crystal, method, remark, hole barrier from the first layer into the second [eV]
"ZnSe–Zn0.3125Cd0.625Mg0.0625S heterointerface, coherently strained to (110)-oriented Ge", ML-HSE06 with spin–orbit coupling, this method failed a lab check, 0.63